Neural-network predictions for possibly hypothetical materials (not calculations):

amorphous arsenic-antimony-selenium-sulfur (26 at.% As, 9 at.% Sb, 37 at.% Se and 28 at.% S); ML-r2SCAN+D3 (remark: a learned potential made the glass); formation energy per atom: -0.05 eV/atom
Fe2GaNbO6 (#33); ML-r2SCAN+U; E_f: -2.18 eV/atom
Ni2Ga3 deposited on c-BN (001); ML-r2SCAN with HSE06 band edges (remark: this method failed a lab check); electron injection barrier: 3.16 eV
CdFeInO4 (#74); ML-HSE06 hybrid DFT; estimated band gap E_g: 2.93 eV
1L-arsenene/PtTe; ML-r2SCAN+rVV10 with HSE06 band edges (remark: this method failed a lab check); electron injection barrier: 1.10 eV
amorphous Cr65Mg20Ta15 oxynitride with 6% N; ML-r2SCAN+rVV10 (remark: a learned potential made the glass); mass density (ρ): 4.81 g/cm³
zircon-type ZrSiO4, N_O, in the growth regime where the defect forms most readily; ML-r2SCAN with HSE06 band edges (remark: further charges may be stable); energy of defect formation with the Fermi level at the gap centre: 1.63 eV
Mo (110) in contact with 4H-type SiC (11−20); ML-r2SCAN+rVV10 (remark: this method failed a lab check); work of separation (WoS): 3.92 J m⁻²